Estimates, from a fitted model

For each compound: ML-estimated band gap [electronvolts]; ML-estimated volume modulus [GPa]; ML-estimated thermal conductivity [W m⁻¹ K⁻¹]; ML-estimated heat of formation [eV/atom]; ML-estimated zero-frequency dielectric constant
Ag3As0.49Sb0.51S3, 1.90, 29.8, 0.25, -0.18, 23
AgInSe3Zn, 1.64, 51, 0.9, -0.59, 10
Cs1.8Tl1.2PW3O13, 3.32, 49.3, 1.1, -2.23, 18
CuAl0.53Ga0.47Te2, 1.58, 53, 4.3, -0.41, 11
LiN3Sn2, 2.04, 114, 20, -0.25, 13
Zn0.59Ca0.41Ga2O4, 4.40, 120, 4.5, -2.34, 10
BiOBr0.56I0.44, 1.86, 41.2, 0.9, -1.10, 40
Br13Er3Mg2, 5.20, 18.9, 0.9, -2.02, 6.8
Ba2LaAl0.1Ga0.9S5, 3.23, 49.6, 0.9, -2.08, 16
B0.2Se0.8, 1.78, 15.8, 2.5, -0.15, 7.8
Bi1.84Gd0.16O3, 3.09, 68, 1.0, -1.46, 40
Al6Cd4Mg4Se17, 2.99, 42.0, 1.7, -1.07, 8
HgLi6Te4, 1.83, 27.2, 1.2, -0.96, 11
BInRb2Se4, 2.40, 17.5, 0.71, -0.89, 8
K3La0.99Ce0.01As2O8, 5.41, 53, 1.6, -2.34, 11
As2Ba3La6Mo7O30, 1.76, 99, 2.0, -2.76, 18